{"formula": "Hf-doped Ta at 850 K", "xc": "ML-r2SCAN meta-GGA", "free energy of segregation to grain boundaries [eV]": -0.43}
{"formula": "cubic HfIrSb", "sg": "F-43m, cubic", "xc": "ML-r2SCAN meta-GGA", "remark": "without LO-TO splitting", "highest zone-center phonon [cm-1]": 177}
{"formula": "orthorhombic MnCo3NiAl4", "sg": "Cmmm, orthorhombic", "xc": "ML-r2SCAN meta-GGA", "formation energy [eV/atom]": -0.48}
{"formula": "tetragonal Nb2W3Ir", "sg": "P4/mmm, tetragonal", "xc": "ML-r2SCAN meta-GGA", "formation energy [eV/atom]": -0.12}
{"formula": "KAl3Ge2O9", "sg": "P63/mmc", "xc": "ML-r2SCAN meta-GGA", "static dielectric constant": 7.8}
{"formula": "non-crystalline 30.4Bi2O3·51.9TiO2·14.1La2O3·3.7Nb2O5", "xc": "ML-r2SCAN with HSE06's shift", "remark": "a learned potential made the glass; this method failed a lab check", "estimated Tauc gap [eV]": 3.68}
{"formula": "In12C3N8", "sg": "R3m", "case": "neutral N vacancy, N-rich", "xc": "ML-r2SCAN meta-GGA", "formation energy [eV]": 0.01}
{"formula": "triclinic Sr6Ti2MnGeW2O18", "sg": "P-1, triclinic", "xc": "ML-r2SCAN+U", "electron effective mass [m_e]": 1.28}
{"formula": "monoclinic IrPSe4", "sg": "P2/m, monoclinic", "case": "temperature: 300", "xc": "ML-r2SCAN+rVV10", "mean lattice thermal conductivity with one isotope of each element at 300 K by the Boltzmann equation in r2SCAN [W/(m K)]": 16.9}
{"formula": "Y2Pd2Ba", "sg": "C2/c", "case": "(010) surface", "xc": "ML-r2SCAN meta-GGA", "surface energy [J/m2]": 0.76}
{"formula": "CaMnNiO4", "sg": "P21/c", "case": "F on O's site", "xc": "ML-r2SCAN with HSE06 band edges", "remark": "further charges may be stable", "transition level above valence band (+1/0) [eV]": 1.97}
{"formula": "tetragonal Li8N2Se", "sg": "I4_1md, tetragonal", "case": "arsenic substitutional on selenium", "xc": "ML-DD-RSH-CAM", "remark": "further charges may be stable", "transition level above valence band (+1/0) [eV]": 0.59}
{"formula": "Ca3GeO4", "sg": "I4/mmm", "xc": "ML-r2SCAN meta-GGA", "electron effective mass [m_e]": 0.36}
{"formula": "trigonal Ce3Sc3Ni6O4", "sg": "P-3m1, trigonal", "xc": "ML-r2SCAN meta-GGA", "bulk modulus [GPa]": 129}
{"formula": "monoclinic K2TiI4Cl2", "sg": "C2/m, monoclinic", "xc": "ML-r2SCAN+rVV10", "hole mass [m_e]": 0.79}
{"formula": "CaxPb1−xSnO3 (x = 0.5)/SrSnO3 interface, (001) orientation, at the in-plane lattice constant of LaAl0.5Ga0.5O3", "xc": "an ML model of a dielectric-dependent hybrid + SOC", "remark": "this method failed a lab check", "electron barrier from the first layer into the second [eV]": -0.32}
{"formula": "a-ZrO2 with a SbSi3 metal gate", "xc": "ML-r2SCAN meta-GGA", "remark": "a learned potential made the glass", "unrelaxed work of separation [J/m²]": 1.41}
{"formula": "hexagonal Ge4O5", "sg": "P-6m2, hexagonal", "xc": "ML-r2SCAN+U", "mean linear thermal expansion at 300 K [ppm/K]": 10.8}
{"formula": "PbSnxTi1−xO3 (x = 0.5)/LaScO3 interface, (001) orientation, at the in-plane lattice constant of SrTiO3", "xc": "an ML model of a dielectric-dependent hybrid + SOC", "remark": "this method failed a lab check", "electron barrier from the first layer into the second [eV]": 2.30}
{"formula": "a-SiO2 with a crystalline Bi3HfN4 metal gate", "xc": "ML-r2SCAN meta-GGA", "remark": "a learned potential made the glass", "unrelaxed work of separation [J/m²]": 0.58}
{"formula": "TmTaMn4Al10", "sg": "Cmc21", "xc": "ML-DFT (PBEsol)", "remark": "4f levels left out", "estimated band gap [eV]": 0.00}
{"formula": "C24H22N8O8Zn", "sg": "P-1", "xc": "ML-r2SCAN+rVV10", "formation energy [eV/atom]": -0.26}
{"formula": "rhombohedral MgB9As", "sg": "R-3m, rhombohedral", "case": "migration of the magnesium vacancy, ion charge: 2, path: the easiest", "xc": "ML-HSE06 on a learned potential's paths", "migration barrier [eV]": 1.03}
{"formula": "amorphous B43Al29Sb28 oxide", "xc": "ML-r2SCAN meta-GGA", "remark": "a learned potential made the glass", "static dielectric constant": 7.9}